Surrogate-model predictions

AlAs (F-43m), interstitial P atoms carrying total charge +3, zinc-blende | ML-estimated r2SCAN | hopping barrier for long-range diffusion 1.3 eV
wurtzite GaN (P63mc), Ca on Ga's site next to Y on Ga's site | ML-predicted HSE06 | binding energy (positive if they attract) (between neutral defects) -0.01 eV
zircon-type ZrSiO4, 1NN complex of a single K atom replacing Zr with Mg occupying one Zr site | estimated HSE06 (remark: shallow levels aren't counted) | transition level for -1/-2 relative to the VBM 1.53 eV
wurtzite AlN, chlorine substituting for nitrogen next to a germanium atom occupying an aluminum site | estimated HSE06 | binding energy (positive if they attract) (Cl_N(+2) + Ge_Al(-1) → Cl_N–Ge_Al(+1)) 2.28 eV
Hf0.5Zr0.5O2 in hafnia's polar orthorhombic form, with Hf and Zr in alternate (001) planes, Zr vacancy adjacent to one Na atom in an interstitial position | estimated HSE06 (remark: shallow levels aren't counted) | transition level above valence band (-1/-3) 1.72 eV
zinc-blende BAs, Pt atom at an interstitial site with charge 0 | estimated r2SCAN | activation energy for migration 1.15 eV
theta-Al2O3, V_O defect directly beside Be substituting for Al | surrogate HSE06 | reaction energy gain for Be_Al(-1) + v_O(+2) → Be_Al–v_O(+1) 2.26 eV
BN (F-43m), S substituting for N paired with Sn substituting for B | ML-estimated HSE06 | binding energy (positive if they attract) (S_N(+1) + Sn_B(-1) → S_N–Sn_B(0)) 1.36 eV
zinc-blende ZnSe, interstitial Be next to interstitial Co | ML-HSE06 (remark: shallow levels aren't counted) | transition level for +1/0 relative to the VBM 2.4 eV
rutile SnO2, Ca_Sn-Ga_O pair | ML-HSE06 | pair binding energy at total charge +3 4.57 eV
rhombohedral LaAlO3 (R-3c), Ti occupying one Al site with Ag substituting for La as its nearest neighbour | ML-predicted HSE06 (remark: shallow levels aren't counted) | transition level above valence band (+1/0) 0.58 eV
3C-SiC (F-43m), Be on the Si sublattice and the F interstitial side by side | estimated HSE06 (remark: shallow levels aren't counted) | position of the 0/-1 level above the VBM 1.4 eV
hexagonal La2O3, Si on the La site beside Al at a La site | ML-estimated HSE06 | E_B (neutral) 0.21 eV
Si-I, Bi on Si's site next to interstitial Cr | estimated HSE06 | binding energy at E_F = the valence band's top -0.31 eV
polar orthorhombic HfO2 (Pca21), Ag_Hf-Sn_Hf pair | ML-predicted HSE06 | pair binding energy (Ag_Hf(-3) + Sn_Hf(0) → Ag_Hf–Sn_Hf(-3)) 0.21 eV
2H-WS2 (P63/mmc), nearest-neighbour configuration of one Cu atom in place of a host W atom and a single W vacancy | estimated HSE06 | binding energy of the pair in charge state 0 1.47 eV